The following values are all machine-learning estimates of the named functional's results, rather than calculations or measurements. Some random noise has been added.

The ML-estimated HSE06 value of the pair binding energy (neutral charge states, negative if unbound) for the 1NN complex of a single S interstitial with substitutional As on the O site in Sc2O3 is 1.66 eV.
If you need the relaxed interfacial work of separation for an overlayer of Ni(111) on ZrO2(100) (polar orthorhombic hafnia structure) with 7.8e14 F atoms per square centimetre at the buried interface (remark: not checked against measurements), ML-estimated r2SCAN gives 1.6 J/m2.
Within ML-estimated r2SCAN, the segregation energy (energy change on moving the dopant from inside the semiconductor to its most stable interface site) for the Ti interstitial where TaPd3 meets Ge(001) (remark: an idealized interface) comes to -2.2 eV.
If you need the segregation energy (final minus initial energy as the dopant leaves the semiconductor interior for the best interface site) for the PtGe2/Ge(001) interface with the Cr interstitial (remark: an idealized interface), ML-estimated r2SCAN gives about -2.8 eV.
When a single Au interstitial added to a single Bi3V defect in silicon is treated with ML-estimated HSE06, the attachment energy (one extra neutral interstitial joining a neutral cluster, positive if bound) is 2.3 eV.
Estimated relaxed work of adhesion for an overlayer of Au(111) on C49-type TiSi2(001) with 11.0 C atoms per square nanometre at the buried interface (remark: not checked against measurements) (ML-estimated r2SCAN): 1.6 J/m2.
The value we adopt for the ML-estimated HSE06 binding energy (drop in energy from two distant neutral defects to one neutral pair) of the Nb_Zn substitutional defect and Cr at an interstitial site on neighbouring sites in ZnSe is 2.58 eV.
What does ML-estimated HSE06 give for the pair binding energy (energy of the isolated neutral defects minus that of the neutral pair) of the 1NN complex of the Cd-on-Sn substitution with Pt substituting for Sn in SnO? 0.32 eV.
The neutral-interstitial binding energy for a vacancy decorated with four N on adjacent substitutional sites in germanium with one Zn atom in an interstitial position attached, according to ML-estimated HSE06, is about 1.8 eV.
The entry for NiAl(110)/rock salt-type TaN(110) with an amount of Zr equivalent to 0.43 ML between film and substrate (remark: not checked against measurements) records the ML-estimated r2SCAN work of separation (relaxed, with the impurity staying on whichever surface gives the lower energy) as 3.2 J/m2.
Note on the Zn interstitial trapped by the vacancy-dopant cluster Zn4V in Si (Fd-3m): interstitial binding energy (relative to the existing neutral cluster and a distant neutral interstitial, positive if bound) with ML-estimated HSE06 is 2.87 eV.
For Na occupying one Sr site paired with the Cr-on-Sr substitution at nearest-neighbour distance in tetragonal SrTiO3, we find the ML-estimated HSE06 defect binding energy (pair and separate parts all uncharged, positive means bound) to be 3.1 eV.
For the neutral-pair binding energy (positive when the pair is more stable than its separate neutral parts) of one C atom in place of a host Se atom as a nearest neighbour of Sb occupying one Se site in monolayer MoSe2, ML-estimated HSE06 yields 1.2 eV.
The ML-estimated HSE06 prediction for the total binding energy (energy released on assembling the neutral cluster from isolated neutral defects) of the BGe2V cluster in Si (Fd-3m) is 1.62 eV.
The ML-estimated r2SCAN number for the interface segregation energy (referenced to the dopant inside the semiconductor, negative if the best interface site attracts it) of substitutional Se sitting between the YAu film and the Si(110) surface (remark: an idealized interface) is about -2.82 eV.
The entry for In on a host lattice site in the interfacial region of TaB2/Si(001) (remark: an idealized interface) records the ML-estimated r2SCAN interface segregation energy (referenced to the dopant inside the semiconductor, negative if the best interface site attracts it) as -0.7 eV.
